Surrogate-model predictions

{"compound": "Fm-3m Ir(110) on R-3m CuAlO2(11-20)", "method": "estimated r2SCAN+rVV10", "remark": "this method failed a lab check: work of separation", "work of separation [J/m²]": 2.28}
{"compound": "Pnma PdSi(111) on P42/mnm SnO2(100)", "method": "estimated r2SCAN+rVV10", "remark": "this method failed a lab check: work of separation", "work of separation [J/m²]": 1.9}
{"compound": "I41/amd Zr9S2(001) on F-43m BAs(110)", "method": "estimated r2SCAN+rVV10", "remark": "this method failed a lab check: work of separation", "work of separation [J/m²]": 3.69}
{"compound": "CuPd(110)/Al-terminated LiAlO2(101) (γ-LiAlO2 structure) interface", "method": "estimated r2SCAN+rVV10", "remark": "this method failed a lab check: a work of adhesion's change between two substrates", "work of separation [J/m²]": 1.41}
{"compound": "Mg(0001) on MgCO3(10−14) (calcite structure)", "method": "estimated r2SCAN+rVV10", "remark": "this method failed a lab check: a work of adhesion's change between two substrates", "work of separation [J/m²]": 0.37}
{"compound": "Pm-3m TiRu(111) on Cmcm SrSn(010)", "method": "estimated r2SCAN+rVV10", "work of separation [J/m²]": 1.99}
{"compound": "C2/m TaAs2(20-1) on Fm-3m YSe(100)", "method": "estimated r2SCAN+rVV10", "work of separation [J/m²]": 2.1}
{"compound": "Pm-3m ScPt3(111) on Fd-3m LaMg2(111)", "method": "estimated r2SCAN+rVV10", "work of separation [J/m²]": 3.3}
{"compound": "P63/mmc Ru(10-11) on C2/m MgV2O6(001)", "method": "estimated r2SCAN+rVV10", "remark": "this method failed a lab check: work of separation", "work of separation [J/m²]": 1.6}
{"compound": "Pm-3m TmTl(110) on P63/mmc K3P(10-10)", "method": "estimated r2SCAN+rVV10", "remark": "this method failed a lab check: work of separation", "work of separation [J/m²]": 0.7}
{"compound": "I4/mmm Mn2Au(103) on P63/mmc Hf3Al3C5(0001)", "method": "estimated r2SCAN+rVV10", "work of separation [J/m²]": 2.68}
{"compound": "P42/mnm Ti2N(110) on P-3m1 MgCl2(0001)", "method": "estimated r2SCAN+rVV10", "remark": "this method failed a lab check: work of separation", "work of separation [J/m²]": 0.46}